# Output of a DFT surrogate for real and hypothetical materials (not first-principles results)

The (101) facet of Zn3Fe2Ga4Te12 (I-42m) was studied in ML-r2SCAN, where its ionization potential equals 5.35 eV. Within ML-r2SCAN, the (31-1) facet of Hf2SiO6 (C2/c) is found to have an ionization potential of 7.36 eV. Within ML-r2SCAN+rVV10, the (20-3) surface of ScInS3 (P-1) is found to have an ionization potential of 6.52 eV. Within ML-r2SCAN, the (010) surface of BaZnOS (Cmcm) is found to have an ionization potential of 5.74 eV. The (021) facet of KNbOBr4 (C2) was studied in ML-r2SCAN, where its ionization potential equals 7.20 eV. Within ML-r2SCAN+rVV10, the (100) facet of LiNbSeS (Pnma) is found to have an ionization potential of 2.43 eV. The (0001) surface of PaHS2 (R3m) was studied in ML-r2SCAN+rVV10, where its ionization potential equals 6.84 eV. The (121) surface of Sr3AlPN2 (Pnma) was studied in ML-r2SCAN+rVV10, where its ionization potential equals 2.52 eV. The (010) facet of Sc4Co3Ni3O12 (Pnnm) was studied in ML-r2SCAN, where its ionization potential equals 4.42 eV. The (100) facet of Li2CuAs (Cmcm) was studied in ML-r2SCAN+rVV10, where its ionization potential equals 2.85 eV. The (10-12) facet of mercury(II) metavanadate (P-31m) was studied in ML-r2SCAN+rVV10, where its ionization potential equals 7.55 eV. Within ML-r2SCAN, the (310) facet of lead dioxide (I4/m) is found to have an ionization potential of 7.49 eV. Within ML-r2SCAN+rVV10, the (010) facet of Ga9Sb5S6 (Pmm2) is found to have an ionization potential of 5.56 eV. The (001) facet of Li2Mo3Se4 (P-1) was studied in ML-r2SCAN, where its ionization potential equals 3.86 eV. Within ML-r2SCAN+U, the (100) facet of tribarium silicate (P4/ncc) is found to have an ionization potential of 3.17 eV. Within ML-r2SCAN+rVV10, the (010) facet of BaSn2S5 (Pccn) is found to have an ionization potential of 5.43 eV. The (101) surface of TiSO4 (C2221) was studied in ML-r2SCAN, where its ionization potential equals 6.91 eV. Within ML-r2SCAN+rVV10, the (100) facet of CuCdGaS3 (Cm) is found to have an ionization potential of 5.11 eV. Within ML-r2SCAN+D4, the (121) facet of Li12Mg5Zn4S15 (Imm2) is found to have an ionization potential of 5.59 eV. Within ML-r2SCAN, the (110) facet of calcium peroxide (Pna21) is found to have an ionization potential of 4.44 eV. Within ML-r2SCAN+rVV10, the (101) facet of Mg2Cd2SSe3 (C2) is found to have an ionization potential of 6.32 eV. The (231) facet of BaNi2O3 (Pmmn) was studied in ML-r2SCAN+U+rVV10, where its ionization potential equals 3.89 eV. The (010) surface of Zn2HgS3 (Cc) was studied in ML-r2SCAN+rVV10, where its ionization potential equals 6.19 eV. The (10-11) facet of BiSF (R-3m) was studied in ML-r2SCAN, where its ionization potential equals 5.94 eV. Within ML-r2SCAN+rVV10, the (010) facet of Sr2GeP2 (P21/c) is found to have an ionization potential of 3.18 eV. The (10-10) surface of CaSe (P63/mmc) was studied in ML-r2SCAN+rVV10, where its ionization potential equals 5.14 eV. The (10-1) facet of C2SeS2 (P21/c) was studied in ML-r2SCAN, where its ionization potential equals 5.74 eV. The (010) facet of Sm3InS6 (Pnnm) was studied in ML-r2SCAN (remark: 4f levels left out), where its ionization potential equals 5.80 eV. Within ML-r2SCAN, the (21-31) surface of Ho3FeSe6 (R-3) (remark: 4f levels left out) is found to have an ionization potential of 5.54 eV. Within ML-r2SCAN, the (100) facet of Sc3InSe6 (Pnnm) is found to have an ionization potential of 5.88 eV. The (10-12) facet of yttrium iodide (P-31m) was studied in ML-r2SCAN, where its ionization potential equals 6.71 eV. The (11-1) surface of KLiCu4As2S8 (P-1) was studied in ML-r2SCAN, where its ionization potential equals 4.67 eV.